Machine-learning estimates for possibly hypothetical materials (not simulated directly):

Calculations on Ag2BaTa2O7 (I4/mmm) with ML-DFT-r2SCAN yield an estimated E$_g$ of 1.70 eV.

Calculations on Gd2Al (Pnma) with ML-DFT-r2SCAN yield an estimated E$_g$ of 0.00 eV.

With ML-DFT-r2SCAN, we obtain for Ba3Mn10FeGeC6 (R-3m) an estimated E$_g$ of 0.00 eV.

With ML-DFT-r2SCAN, we obtain for hexagonal Sc(SH)$_3$ (P6$_3$/m) an estimated E$_g$ of 2.20 eV.